C (carbon) (space group P63/mmc), dilute F at a substitutional site (F_C) by ML-r2SCAN+rVV10 → heat of solution ΔH_sol from the pure element 4.60 eV
fcc aluminium, isolated Mn impurity by ML-r²SCAN → heat of solution ΔH_sol from the pure element -0.61 eV
Fe (space group P63/mmc), dilute Ge solute by ML-r²SCAN → heat of solution ΔH_sol from the pure element -0.34 eV
body-centered cubic wolfram, isolated Ba impurity by ML-r²SCAN → heat of solution ΔH_sol from the pure element 7.27 eV